Machine-learning estimates, not calculations

Formula; Theory; Remark; Result
cubic LuPd (110) on top of SiO2 (101) [I-42d]; estimated r2SCAN+rVV10; this method failed a lab check: work of separation; work of interfacial separation 2.9 J/m²
B2 ErMg (110) on top of fcc Cu (111); estimated r2SCAN+rVV10; -; work of interfacial separation 2.9 J/m²
cubic YbHg (110) on top of tetragonal WSi2 (101); estimated r2SCAN+rVV10; -; work of interfacial separation 2.4 J/m²
AlF3 (10−10) covered by Pt (001); estimated r2SCAN+rVV10; this method failed a lab check: a work of adhesion's change between two substrates; work of separation (WoS) 0.2 J/m²
rock-salt ThSe (100) on top of orthorhombic SrHfO3 (101); estimated r2SCAN+rVV10; this method failed a lab check: work of separation; work of interfacial separation 1.5 J/m²
hexagonal SrPd5 (10-10) on top of orthorhombic NiGe (011); estimated r2SCAN+rVV10; -; work of interfacial separation 3.6 J/m²
1T-PdTe2 (0001) on top of hcp Os (0001); estimated r2SCAN+rVV10; -; work of interfacial separation 2.3 J/m²
bcc V (100) on top of trigonal Ag2BaS2 (10-11); estimated r2SCAN+rVV10; this method failed a lab check: work of separation; work of interfacial separation 2.2 J/m²
WC-type MoP (10-10) on top of rhombohedral Bi2Se3 (0001); estimated r2SCAN+rVV10; this method failed a lab check: work of separation; work of interfacial separation 0.5 J/m²
chalcopyrite ZnSnSb2 (101) on top of tetragonal CuBSe2 (101); estimated r2SCAN+rVV10; -; work of interfacial separation 1 J/m²
bcc Na (110) on top of hexagonal Ti (10-10); estimated r2SCAN+rVV10; -; work of interfacial separation 1.2 J/m²
C40 NbGe2 (10-11) on top of monoclinic As2Te3 (100); estimated r2SCAN+rVV10; this method failed a lab check: work of separation; work of interfacial separation 0.8 J/m²
hexagonal MnSb (10-11) on top of orthorhombic NbB (111); estimated r2SCAN+rVV10; -; work of interfacial separation 2.8 J/m²
fcc Al (100) on top of monoclinic Ta2O5 (100); estimated r2SCAN+rVV10; this method failed a lab check: work of separation; work of interfacial separation 0.9 J/m²
rhombohedral PdCoO2 (0001) on top of rhombohedral Sb (0001); estimated r2SCAN+rVV10; -; work of interfacial separation 2.7 J/m²
tetragonal TiAl3 (101) on top of tetragonal FePt (101); estimated r2SCAN+rVV10; -; work of interfacial separation 3.9 J/m²
hexagonal Ta3AlC2 (0001) on top of hexagonal ScTe (10-10); estimated r2SCAN+rVV10; -; work of interfacial separation 1.6 J/m²
CaFe2O4-type SrY2O4 (001) on top of tetragonal MnF2 (100); estimated r2SCAN+rVV10; -; work of interfacial separation 1.5 J/m²
cubic FeRh (110) on top of cubic CsPbBr3 (100); estimated r2SCAN+rVV10; this method failed a lab check: work of separation; work of interfacial separation 1.2 J/m²
antifluorite Ir2P (100) on top of TiSi2 (010) [Cmcm]; estimated r2SCAN+rVV10; -; work of interfacial separation 5.6 J/m²
Fd-3m LaNi2(111) on Pnma SnS(100); estimated r2SCAN+rVV10; this method failed a lab check: work of separation; work of interfacial separation 1.9 J/m²
orthorhombic SrRuO3 (010) on top of cubic ZnS (110); estimated r2SCAN+rVV10; this method failed a lab check: work of separation; work of interfacial separation 0.6 J/m²
Pnma SrNbO3(010) on P63/mmc LaSeF(10-10); estimated r2SCAN+rVV10; this method failed a lab check: work of separation; work of interfacial separation 1.3 J/m²
tetragonal Nb5Se4 (110) on top of monoclinic Nb2Se3 (10-1); estimated r2SCAN+rVV10; -; work of interfacial separation 0.5 J/m²
fcc Cu (110) on top of tetragonal Ba2SnO4 (001); estimated r2SCAN+rVV10; this method failed a lab check: work of separation; work of interfacial separation 1 J/m²
Fm-3m NdSe(100) on I4/mcm Zr2Ni(101); estimated r2SCAN+rVV10; -; work of interfacial separation 1.9 J/m²
β-Mo2N (001) on top of tetragonal BaZrN2 (001); estimated r2SCAN+rVV10; this method failed a lab check: work of separation; work of interfacial separation 0.9 J/m²
tetragonal TiAl (101) on top of bcc Li (110); estimated r2SCAN+rVV10; -; work of interfacial separation 1.8 J/m²
Pa-3 PdAs2(100) on Pm-3m ErMg(100); estimated r2SCAN+rVV10; -; work of interfacial separation 3.1 J/m²
tetragonal ZrAl3 (001) on top of tetragonal FePt (101); estimated r2SCAN+rVV10; -; work of interfacial separation 3.9 J/m²
monoclinic BiSe2 (10-1) on top of tetragonal Bi2O2Te (101); estimated r2SCAN+rVV10; -; work of interfacial separation 0.7 J/m²
P63/mmc Ti2AlC(0001) on P4/nmm PaAs2(001); estimated r2SCAN+rVV10; -; work of interfacial separation 3.1 J/m²